| crystal | symmetry | system | theory | result |
|---|---|---|---|---|
| Sr2Ti12V3NiGe12 | P6/mmm | - | ML-GGA-PBEsol | rigidity modulus 82 GPa |
| tin | Fd-3m | single germanium impurity atom | ML-r²SCAN | solution energy relative to the elemental solute 0.3 eV |